ML estimates for known or invented materials (not calculations).

[ML-DFT (PBEsol)] NbN2 (space group P-3m1): predicted E_gap = 0.00 eV
[an ML model of a learned potential] SiScON glass (27.5 at.% Si, 9.7 at.% Sc, 49.7 at.% O and 13.2 at.% N): ρ_mass = 2.75 g/cm3